interface of germanium with cadmium selenide (substrate: InP(001)) by ML-HSE06 with spin–orbit coupling (remark: this method failed a lab check) → VBO (Ge − CdSe) 1.30 eV
amorphous Fe0.61P0.22Ti0.17 by ML-DFT (r2SCAN) (remark: a learned potential made the glass) → energy of formation -0.30 eV/atom
Y2Rh3ZnGa4 [P-4m2] by ML-DFT (r2SCAN) → estimated band gap E_g 0.00 eV
interface of CdTe0.875S0.125 with Mg0.1875Cd0.8125Te (substrate: CdTe(001)) by ML-HSE06 with spin–orbit coupling (remark: this method failed a lab check) → CBO (Cd0.8125Mg0.1875Te − CdS0.125Te0.875) 0.33 eV